1. K$_{2}$MgThTe$_{4}$ (potassium magnesium thorium telluride) (P2/m, monoclinic): ML-r2SCANh static ε$_{r}$ 14